A fitted model's guesses for possibly hypothetical materials

* YMg3P3 [P63/mmc], Y migration by the vacancy mechanism, path: the easiest: ML-r²SCAN on a learned potential's paths migration energy 2.11 eV
* Co2P/GaN(000-1) metal-semiconductor junction: ML-r²SCAN with HSE06 band edges (remark: this method failed a lab check) φBn 0.86 eV
* melt-quenched amorphous B32C13Fe45Mo10: ML-r2SCAN meta-GGA (remark: a learned potential made the glass) mass density ρm 7.09 g/cm^3
* Ba3Al on amorphous Al2O3 with 7 O/nm² between them: ML-r2SCAN meta-GGA (remark: a learned potential made the glass; this method failed a lab check) effective work function of the metal on the dielectric 3.18 eV
* HfTaSi (hafnium tantalum silicide) [P4/nmm], (100)-oriented surface: ML-r2SCAN meta-GGA E_vac − EF 3.98 eV
* BeN (beryllium nitride) [P-6m2], (0001)-oriented surface: ML-r2SCAN meta-GGA r2SCAN Ead(CO) -1.16 eV
* YAg2GaS4 (yttrium silver gallium sulfide) [P1]: ML-r2SCAN meta-GGA clamped-ion permittivity ε∞ computed with the r2SCAN functional 6.60
* V12Ag3Te8Se16 [F-43m]: ML-r²SCAN+rVV10 plasma energy 0.79 eV
* Ga2O3(100) (C2/m) on a Na2O(111) (Fm-3m) substrate: ML-r²SCAN+rVV10 with HSE06 band edges valence band discontinuity ΔEv (positive if higher in Ga2O3) -2.40 eV
* Mg2Ga3 intermetallic [R3m]: ML-r2SCAN meta-GGA plasma energy 6.53 eV
* Pt(S) alloy at 650 K: ML-r2SCAN meta-GGA free energy change per solute atom on segregation from the bulk to grain boundaries -1.19 eV
* BaRuSe (barium ruthenium selenide) [P4/m]: ML-r2SCAN meta-GGA ρ(300 K) 118 μΩ cm
* Sr4Mg2Zn7O13 [Cc]: ML-r2SCAN meta-GGA static k value 11.9
* single-layer InSe/NiTe2 interface: ML-r²SCAN+rVV10 with HSE06 band edges (remark: this method failed a lab check) φBn 0.55 eV
* SrLa2RuIr intermetallic [P4/mmm]: ML-r2SCAN meta-GGA plasma energy 3.74 eV
* CaCrAl3Si (calcium chromium aluminum silicide) [P2/c]: ML-r2SCAN meta-GGA estimated energy band gap 0.00 eV
* melt-quenched amorphous SiAlZrOxNy (Si:Al:Zr = 56:40:4, O:N = 55:45): ML-r²SCAN+rVV10 (remark: a learned potential made the glass) mass density ρm 3.05 g/cm^3
* monolayer SnO on As(0001): ML-r²SCAN+rVV10 ideal work of separation (unrelaxed) 0.22 J m-2
* LaYNi10 [Pmmm], (012) surface: ML-DFT (PBEsol) E_vac − EF 3.96 eV
* MgPdF6 (magnesium palladium fluoride) [R-3], (0001)-oriented surface: ML-r2SCAN meta-GGA ionization potential 9.44 eV
* single-layer SnS/As(01-12) interface: ML-r²SCAN+rVV10 ideal work of separation (unrelaxed) 0.41 J m-2
* AuZn/Si(111) metal-semiconductor junction, with Hf segregated at the interface: ML-r²SCAN with HSE06 band edges (remark: this method failed a lab check) φBn 0.52 eV
* As1 I1 Zn2 [Pna21], (110)-oriented surface: ML-r2SCAN meta-GGA ionization potential 5.56 eV
* Br3 Cu1 Ge1 Sb1 [P-3m1]: ML-HSE06 with spin-orbit coupling estimated energy band gap 1.28 eV
* B2 Ba3 Ge5 O22 Zr3 [P-4m2]: ML-r2SCAN meta-GGA hole effective mass mp* 9.4 m_e
* Y8Ti12In3Fe16 intermetallic [P4/mmm]: ML-r2SCAN meta-GGA estimated energy band gap 0.00 eV
* melt-quenched amorphous Sn0.44Ga0.23Zr0.2In0.13O1.82: ML-r2SCAN meta-GGA (remark: a learned potential made the glass) ε(0) 15.5
* Bi3BO6 [Pnma]: ML-r2SCAN meta-GGA effective mass of electrons 0.75 m_e
* orthopyroxene MgGeO3, gallium substitutional on germanium (Ga_Ge): ML-r²SCAN with HSE06 band edges (remark: further charges may be stable) (0/−1) thermodynamic transition level above the valence band edge 1.60 eV
* La5Zn3 intermetallic [R-3], (01-12)-oriented surface: ML-r2SCAN meta-GGA surface energy per unit area 0.84 J m-2
* a-SiO2/(Bi,Ge)Ox/a-HfO2 (Bi:Ge = 50:50 in the interlayer): ML-r2SCAN meta-GGA (remark: a learned potential made the glass; this method failed a lab check; the HfO2 is largely crystalline) ΔVth -0.489 V
* melt-quenched amorphous Zn0.81Hf0.1In0.09O1.145: ML-r2SCAN meta-GGA (remark: a learned potential made the glass) ε(0) 14.0